Values estimated by a neural network (not first-principles results)

Q: What does an ML model of the study of a defect (r2SCAN, against HSE06's band edges) give for interstitial H (Hᵢ) in lead(II) zirconate (Pbam) (remark: further charges may be stable)?
A: The defect formation energy at mid-gap under the most favorable growth conditions is 0.7 eV.

Task: estimate the ML model of the study of a defect (r2SCAN, against HSE06's band edges) result for a Mn atom occupying a Cu lattice site (MnCu) in Cu₂ZnSiSe₂S₂ (C2) (remark: further charges may be stable).
Answer: defect formation energy at mid-gap under the most favorable growth conditions 0.8 eV

Task: estimate the ML-r2SCAN with HSE06 band edges result for interstitial H (Hᵢ) in Ho₂HfS₅ (holmium hafnium sulfide) (Pnma) (under the most favorable growth conditions for the defect) (remark: further charges may be stable).
Answer: formation energy (EF = Eg/2) 1.4 eV

Task: estimate the ML model of the study of a defect (r2SCAN, against HSE06's band edges) result for interstitial H in Be2Sn2AsP3 (C2) (remark: further charges may be stable).
Answer: defect formation energy at mid-gap under the most favorable growth conditions 1.8 eV

Q: What does ML-r2SCAN with HSE06 band edges give for a Sb atom occupying a Ge lattice site (SbGe) in Ge₇Si₉ (Pm) (under the most favorable growth conditions for the defect) (remark: further charges may be stable)?
A: The formation energy (EF = Eg/2) is 0.7 eV.

Q: What does ML-r2SCAN+rVV10 with HSE06 band edges give for a vacant Li site (VLi) in Li₂In₂Te₃S (C2) (under the most favorable growth conditions for the defect) (remark: further charges may be stable)?
A: The formation energy (EF = Eg/2) is 0.6 eV.

Task: estimate the ML model of the study of a defect (r2SCAN+rVV10, against HSE06's band edges) result for interstitial Si (Siᵢ) in zirconium(IV) selenide (P3̄m1) (remark: further charges may be stable).
Answer: defect formation energy at mid-gap under the most favorable growth conditions 0.3 eV

Task: estimate the ML-r2SCAN with HSE06 band edges result for an In self-interstitial (Inᵢ) in ScInO₃ (scandium indium oxide) (R3̄) (under the most favorable growth conditions for the defect) (remark: further charges may be stable).
Answer: formation energy (EF = Eg/2) 1.8 eV

Q: What does ML-r2SCAN with HSE06 band edges give for interstitial Fe (Feᵢ) in cadmium carbodiimide (R3̄m) (under the most favorable growth conditions for the defect) (remark: further charges may be stable)?
A: The formation energy (EF = Eg/2) is 3.5 eV.

Task: estimate the ML-r2SCAN with HSE06 band edges result for Si on the Se site (SiSe) in Si₄Te₅Se₃ (P2₁/c) (under the most favorable growth conditions for the defect) (remark: further charges may be stable).
Answer: formation energy (EF = Eg/2) 2.0 eV

Task: estimate the ML-r2SCAN+rVV10 with HSE06 band edges result for an Al atom occupying a Mg lattice site (AlMg) in SrMg₂Sb₂ (strontium magnesium antimonide) (P3̄m1) (under the most favorable growth conditions for the defect) (remark: further charges may be stable).
Answer: formation energy (EF = Eg/2) 0.2 eV

Task: estimate the ML-r2SCAN with HSE06 band edges result for a S self-interstitial (Sᵢ) in bismuth sulphide (Cc) (under the most favorable growth conditions for the defect) (remark: further charges may be stable).
Answer: formation energy (EF = Eg/2) 0.8 eV

Task: estimate the ML-r2SCAN+rVV10 with HSE06 band edges result for Sb vacancy in Fr2KSb (P63/mmc) (in the growth that favours it most) (remark: further charges may be stable).
Answer: formation energy (EF = Eg/2) 0.3 eV

Task: estimate the ML-r2SCAN with HSE06 band edges result for a Cl atom occupying an O lattice site (ClO) in palmierite-type tribasic barium phosphate (under the most favorable growth conditions for the defect) (remark: further charges may be stable).
Answer: formation energy (EF = Eg/2) 2.7 eV

Q: What does ML-r2SCAN with HSE06 band edges give for a vacant Ra site (VRa) in RaCuSeF (P4/nmm) (under the most favorable growth conditions for the defect) (remark: further charges may be stable)?
A: The formation energy (EF = Eg/2) is -0.4 eV.

Q: What does ML-r2SCAN with HSE06 band edges give for a Sb atom occupying a Sn lattice site (SbSn) in Cs-Pb-Sn compound Cs₂PbSn (Ibca) (under the most favorable growth conditions for the defect) (remark: further charges may be stable)?
A: The formation energy (EF = Eg/2) is 0.3 eV.

Task: estimate the ML-r2SCAN with HSE06 band edges result for Cd on the Ag site (CdAg) in AgCd₂AlSe₄ (silver cadmium aluminum selenide) (I4̄2m) (under the most favorable growth conditions for the defect) (remark: further charges may be stable).
Answer: formation energy (EF = Eg/2) 0.0 eV

Q: What does ML-r2SCAN with HSE06 band edges give for interstitial Ba in BaB2O4 (Fd-3m) (in the growth that favours it most) (remark: further charges may be stable)?
A: The formation energy (EF = Eg/2) is 4.3 eV.

Task: estimate the ML-r2SCAN with HSE06 band edges result for an Y atom occupying a Tb lattice site (YTb) in α-diterbium trisulfide (under the most favorable growth conditions for the defect) (remark: further charges may be stable).
Answer: formation energy (EF = Eg/2) 0.0 eV

Task: estimate the ML-r2SCAN+rVV10 with HSE06 band edges result for Sr on the Sn site (SrSn) in Sr₂SnTe₂S₂ (P2₁/m) (under the most favorable growth conditions for the defect) (remark: further charges may be stable).
Answer: formation energy (EF = Eg/2) 2.5 eV

Q: What does an ML model of the study of a defect (r2SCAN, against HSE06's band edges, with one trapped carrier's self-interaction removed) give for a N atom occupying a Se lattice site (NSe) in MgZn₃Se₄ (magnesium zinc selenide) (P4̄3m) (remark: further charges may be stable)?
A: The defect formation energy at mid-gap under the most favorable growth conditions is 1.7 eV.

Task: estimate the ML-r2SCAN with HSE06 band edges result for interstitial Cl (Clᵢ) in Ca₄O(SeO₃)Se₂ (Pm) (under the most favorable growth conditions for the defect) (remark: further charges may be stable).
Answer: formation energy (EF = Eg/2) 1.9 eV

Q: What does ML-r2SCAN with HSE06 band edges give for Al on Be's site in ZnBe3Se4 (P-43m) (in the growth that favours it most) (remark: further charges may be stable)?
A: The formation energy (EF = Eg/2) is 0.2 eV.

Q: What does ML-r2SCAN with HSE06 band edges give for a Mg atom occupying an Al lattice site (MgAl) in Al₂CS (P4̄m2) (under the most favorable growth conditions for the defect) (remark: further charges may be stable)?
A: The formation energy (EF = Eg/2) is 2.6 eV.